Within ML-r2SCAN+rVV10, Ga45Se35Te20 glass (remark: a learned potential made the glass) is found to have a formation energy per atom of -0.47 eV/atom. Within ML-r2SCAN+rVV10, Ga16Te78Se6 glass (remark: a learned potential made the glass) is found to have a formation energy per atom of -0.07 eV/atom. Within ML-r2SCAN+rVV10, amorphous Si74Zn26 oxide (remark: a learned potential made the glass) is found to have a formation energy per atom of -2.68 eV/atom. Within ML-r2SCAN+rVV10, Ge19Sb9Se50S22 glass (remark: a learned potential made the glass) is found to have a formation energy per atom of -0.16 eV/atom. amorphous Ta68Ge15Zn10Ti7 oxide was studied in ML-r2SCAN+rVV10 (remark: a learned potential made the glass), where its formation energy per atom equals -2.77 eV/atom. Within ML-r2SCAN+rVV10, Zn15Ag70Te15 glass (remark: a learned potential made the glass) is found to have a formation energy per atom of -0.01 eV/atom. Within ML-r2SCAN+rVV10, 65.5ZnO-10.1Ga2O3-8.9In2O3-15.5SnO2 glass (mol%) (remark: a learned potential made the glass) is found to have a formation energy per atom of -1.71 eV/atom. amorphous Al50Si28Y22 oxynitride with 50% N was studied in ML-r2SCAN+rVV10 (remark: a learned potential made the glass), where its formation energy per atom equals -2.31 eV/atom.